Estimates, from a fitted model

Columns: ML-estimated stiffness coefficient C12 [GPa]; ML-estimated shear modulus G [GPa]; ML-estimated enthalpy of formation [eV per atom]
Mo3Sb6.3Te0.7 75, 63, -0.14
YIr2B2C 202, 70, -0.59
InCl3 (indium trichloride) 9.8, 7.8, -1.4
NdAsS4 20.6, 19.0, -1.1
Li2MgY2Br10 14.8, 10.0, -2.0
SCoV 81, 75, -0.70
Ta4.99Nb0.01Se2 (I4/mmm, #139) 112, 48.7, -0.45
SnPbSe3 27.0, 18.0, -0.46
Rb2AgBiBr6 18.4, 8.2, -1.2
LiScAg2Cl6 22.3, 9.5, -1.7
Mo5SiSb2 136, 101, -0.16
Cr0.95Fe0.05 80, 115, 0.08
N0.95O0.05H3 6.2, 8.1, -0.28
C0.9B0.1 118, 314, 0.06
ordered Cs0.5Na0.5I 7.7, 6.4, -1.6
Zr5Ga3 69, 63, -0.59